Formula, Symmetry, Case, Method, Remark, Result
Sc6Pt15AuSe17, P-1, -, ML-DFT-r2SCAN, -, incompressibility K 102 GPa
CuAuS4, P2/c, -, ML-DFT-r2SCAN, -, m_h* (DOS) 1.02 m_e
perovskite lutetium manganite, -, -, ML-r²SCAN+U and HSE06, -, band strength A of the most intense IR absorption 706 km/mol
MgH23Ir3C21N2O8, P-1, -, ML-r²SCAN+rVV10, -, theoretical density 2.83 g cm⁻³
CaCF6, Cmme, V_F, ML-DD-RSH-CAM, further charges may be stable, transition level ε(-1/0) measured down from the CBM 3.43 eV
La3Ag4Sn4, Immm, -, ML-DFT-r2SCAN, -, E_coh with spin-orbit coupling 3.87 eV/atom
V5AuGe3, P63/mcm, -, ML-DFT-r2SCAN, -, interband part of Im ε(ω) at a photon energy of 0.75 eV 44.0
WO(CO4), P212121, -, ML-r²SCAN+U, -, elastic tensor component C13 24 GPa